- non-crystalline Ge$_{12}$Sb$_{24}$Te$_{18}$Se$_{46}$ (at.%): ML-DFT (r2SCAN) (remark: a learned potential made the glass) low-frequency dielectric constant 20.7
- non-crystalline (SnO$_{2}$)$_{0.857}$(In$_{2}$O$_{3}$)$_{0.103}$(Ga$_{2}$O$_{3}$)$_{0.04}$: ML-DFT (r2SCAN) (remark: a learned potential made the glass) low-frequency dielectric constant 14.8
- non-crystalline (SiO$_{2}$)$_{0.675}$(Y$_{2}$O$_{3}$)$_{0.238}$(Li$_{2}$O)$_{0.086}$: ML-DFT (r2SCAN) (remark: a learned potential made the glass) low-frequency dielectric constant 9.4
- non-crystalline (SnO$_{2}$)$_{0.83}$(GeO$_{2}$)$_{0.17}$: ML-DFT (r2SCAN) (remark: a learned potential made the glass) low-frequency dielectric constant 13.9
- non-crystalline Hf$_{0.72}$Y$_{0.28}$O$_{1.447}$N$_{0.276}$: ML-DFT (r2SCAN) (remark: a learned potential made the glass) low-frequency dielectric constant 20.8
- non-crystalline Ge$_{14}$As$_{20}$S$_{66}$ (at.%): ML-DFT (r2SCAN) (remark: a learned potential made the glass) low-frequency dielectric constant 6.84
- non-crystalline Ge$_{41}$Si$_{27}$Se$_{32}$ (at.%): ML-DFT (r2SCAN) (remark: a learned potential made the glass) low-frequency dielectric constant 15.2
- amorphous Ge51In10Se39: ML-DFT (r2SCAN) (remark: a learned potential made the glass) low-frequency dielectric constant 24.2
- non-crystalline (In$_{2}$O$_{3}$)$_{0.613}$(TiO$_{2}$)$_{0.387}$: ML-DFT (r2SCAN) (remark: a learned potential made the glass) low-frequency dielectric constant 19.1
- non-crystalline Mg$_{0.82}$La$_{0.12}$Ga$_{0.06}$O$_{0.714}$N$_{0.251}$: ML-DFT (r2SCAN) (remark: a learned potential made the glass) low-frequency dielectric constant 13.7
- non-crystalline (SiO$_{2}$)$_{0.765}$(Al$_{2}$O$_{3}$)$_{0.16}$(Ta$_{2}$O$_{5}$)$_{0.074}$: ML-DFT (r2SCAN) (remark: a learned potential made the glass) low-frequency dielectric constant 5.34
- non-crystalline (In$_{2}$O$_{3}$)$_{0.5}$(Ga$_{2}$O$_{3}$)$_{0.37}$(Sc$_{2}$O$_{3}$)$_{0.13}$: ML-DFT (r2SCAN) (remark: a learned potential made the glass) low-frequency dielectric constant 14.9
- non-crystalline (SiO$_{2}$)$_{0.807}$(B$_{2}$O$_{3}$)$_{0.136}$(CaO)$_{0.057}$: ML-DFT (r2SCAN) (remark: a learned potential made the glass) low-frequency dielectric constant 4.14
- non-crystalline (ZnO)$_{0.47}$(HfO$_{2}$)$_{0.27}$(GeO$_{2}$)$_{0.26}$: ML-DFT (r2SCAN) (remark: a learned potential made the glass) low-frequency dielectric constant 13.5
- non-crystalline (GeO$_{2}$)$_{0.59}$(TiO$_{2}$)$_{0.254}$(Ta$_{2}$O$_{5}$)$_{0.092}$(La$_{2}$O$_{3}$)$_{0.064}$: ML-DFT (r2SCAN) (remark: a learned potential made the glass) low-frequency dielectric constant 12.9
- amorphous Zn73Ga24Ta3 oxide: ML-DFT (r2SCAN) (remark: a learned potential made the glass) low-frequency dielectric constant 12.7